Estimates for ideal, clean interfaces

## Pm-3n Nb3Au(100)/Fm-3m ZrB12(100) junction
surrogate r²SCAN+rVV10 results
work of separation W_sep: 5.42 J m-2